ML estimates:

YMg₃Ni [P2₁/m] | ML-DFT-r2SCAN | S-wave velocity VS 2.48 km/s
NiZnGe [P4/nmm] | ML-DFT-r2SCAN | S-wave velocity VS 2.33 km/s
Ta2NiPt [Fm-3m] | ML-DFT-r2SCAN | S-wave velocity VS 1.98 km/s
Li2ThF6 [P321] | ML-DFT-r2SCAN | S-wave velocity VS 2.46 km/s
VZnB [Cmcm] | ML-DFT-r2SCAN | S-wave velocity VS 4.29 km/s
BiSr₃O₆ [Cmmm] | ML-DFT-r2SCAN | S-wave velocity VS 2.56 km/s
Mg₂₈Ni₂Pt₂Pb₉ [R-3m] | ML-DFT-r2SCAN | S-wave velocity VS 2.21 km/s
AgC₂Te₄ [Fd-3m] | ML-r2SCAN+rVV10 | S-wave velocity VS 1.41 km/s
Ba₃Sr₃CdSn₁₃As₂ [P-3m1] | ML-r2SCAN+rVV10 | S-wave velocity VS 1.71 km/s
Al₄Bi₃As [P-43m] | ML-r2SCAN+rVV10 | S-wave velocity VS 2.25 km/s
Sr₂SnSi₂ [R-3m] | ML-DFT-r2SCAN | S-wave velocity VS 2.63 km/s
Li₂InCl₄ [C2/m] | ML-r2SCAN+U | S-wave velocity VS 1.95 km/s
FrCs₇Te₈ [C222₁] | ML-r2SCAN+rVV10 | S-wave velocity VS 1.196 km/s
Ca10Mg6Co4PtAu [P3m1] | ML-DFT-r2SCAN | S-wave velocity VS 2.20 km/s
Pt₃Ni₂Ga₄ [P-62m] | ML-DFT-r2SCAN | S-wave velocity VS 1.97 km/s
GaSnS₂ [P-3m1] | ML-r2SCAN+rVV10 | S-wave velocity VS 1.78 km/s
CaIr₂GaSb [P4/mbm] | ML-DFT-r2SCAN | S-wave velocity VS 1.90 km/s
Sn₂GeTe₃ [P-3m1] | ML-r2SCAN+rVV10 | S-wave velocity VS 2.33 km/s
ScAgHf₄ [Pmma] | ML-DFT-r2SCAN | S-wave velocity VS 2.15 km/s
LaZrCu₂As₄ [P4mm] | ML-DFT-r2SCAN | S-wave velocity VS 2.67 km/s
CaY₂IrO₆ [P2₁/c] | ML-DFT-r2SCAN | S-wave velocity VS 2.92 km/s
Sc2RhGeAl [C2/m] | ML-DFT-r2SCAN | S-wave velocity VS 3.25 km/s
KAuIn [P-62m] | ML-DFT-r2SCAN | S-wave velocity VS 1.29 km/s
RhAg₄ [P3₁21] | ML-DFT-r2SCAN | S-wave velocity VS 1.89 km/s